## Cu₃Se₃TaTe (No. 160)
ML-r2SCAN meta-GGA results
conduction-band effective mass: 1.1 m₀

## amorphous Si72Y21Sr7 oxide
an ML model of a learned potential results
volumetric mass density: 3.0 g/cm^3

## CuPtTe₄ (No. 10)
ML-r²SCAN+rVV10 results
E_form: -0.2 eV/atom

## amorphous aluminum-titanium-nitrogen (84 at.% Al, 11 at.% Ti and 5 at.% N)
ML-r2SCAN meta-GGA results
remark: a learned potential made the glass
energy of formation from the elements: -0.1 eV/atom

## CaLa2O2 (I4/mmm), (001) surface
ML-r2SCAN meta-GGA results
work function φ: 2.8 eV

## ordered Ba₀.₅Sr₁.₅Ge (No. 1), B_Ge
ML-r²SCAN with HSE06 band edges results
remark: further charges may be stable
(-1/0) CTL above the VBM: 0.5 eV

## Ca2HgSe3 (Fdd2)
ML-TASK results
predicted energy gap: 2.5 eV

## AsInSe (No. 62), migration of the In interstitial, ion charge: 2, path: the easiest
ML-HSE06 on a learned potential's paths results
barrier height for migration: 0.5 eV